Provenance: each value below was estimated by a machine-learned model emulating the named method, and none was calculated or measured. Some random noise has been added.

In the estimated r2SCAN description of the CuAl (relaxed from COD 9017528)/Si(111) interface with an extra Fe atom between lattice sites (remark: an idealized interface), the interface segregation energy (referenced to the dopant inside the semiconductor, negative if the best interface site attracts it) is about -2.1 eV.
The estimated r2SCAN prediction for the bulk-to-interface transfer energy (dopant energy at the best interface site minus that in the semiconductor) of Sb substituting for Si at the interface that Si(001) forms with BaSi6 (remark: an idealized interface) is -1.5 eV.
The estimated r2SCAN data give the segregation energy (energy change on moving the dopant from inside the semiconductor to its most stable interface site) for Mg on a host lattice site at an interface site in the ErSi/Ge(001) stack (remark: an idealized interface) as -1.3 eV.
Estimated r2SCAN puts the dopant segregation energy (positive if the dopant prefers the semiconductor interior to every interface site) for an interface between RuZn3 and Si(001) containing the P_Si substitutional defect (remark: an idealized interface) at about -0.6 eV.
If you need the segregation energy (final minus initial energy as the dopant leaves the semiconductor interior for the best interface site) for an extra Ni atom between lattice sites located at the Si(111)/TaCr2 boundary (remark: an idealized interface), estimated r2SCAN gives -1.9 eV.
